Rough figures, taken from calculations and perturbed at random

We ran approximate HSE on C on Si's site next to Sc on Si's site in 4H-SiC in P63mc and found that its E_bind (EF = Ev + Eg/2, isolated defects minus complex) is 0.12 eV.
We ran approximate HSE on the V_O–Ba_Hf complex in m-hafnium oxide and found that its (-3/-2) defect level above the top of the valence band is 5.84 eV.
We ran approximate HSE on the Oᵢ–Ta_Zr complex in baddeleyite (zirconia) and found that its E_bind (neutral defects, isolated defects minus complex) is 2.01 eV.
We ran approximate HSE on the Hf_Al–Be_Al complex in wurtzite aluminum nitride in P6₃mc, hexagonal and found that its E_bind (Be_Al[0] + Hf_Al[+1] ⇌ (Be_Al-Hf_Al)[+1], isolated defects minus complex) is 0.34 eV.
When Hf on Al's site next to Hf on Al's site in θ-Al2O3 in C2/m is calculated with approximate HSE, the E_bind (neutral defects, isolated defects minus complex) is 0.58 eV.
When the Oᵢ–Al_Si complex in β-silicon nitride is calculated with approximate HSE, the E_bind (neutral defects, isolated defects minus complex) is 0.65 eV.
When the Mn_Ga–Be_Ga complex in wurtzite gallium nitride is calculated with approximate HSE, the E_bind (Be_Ga[-1] + Mn_Ga[0] ⇌ (Be_Ga-Mn_Ga)[-1], isolated defects minus complex) is -0.17 eV.
When migration of the Li interstitial in silicon in Fd3̄m, cubic (diamond-cubic, +1 charge state) is calculated with approximate HSE, the energy barrier for three-dimensional migration is 0.47 eV.
When the Hᵢ–N_O complex in B1 magnesium oxide is calculated with approximate HSE, the E_bind (n-type limit, EF = Ec, isolated defects minus complex) is -0.2 eV.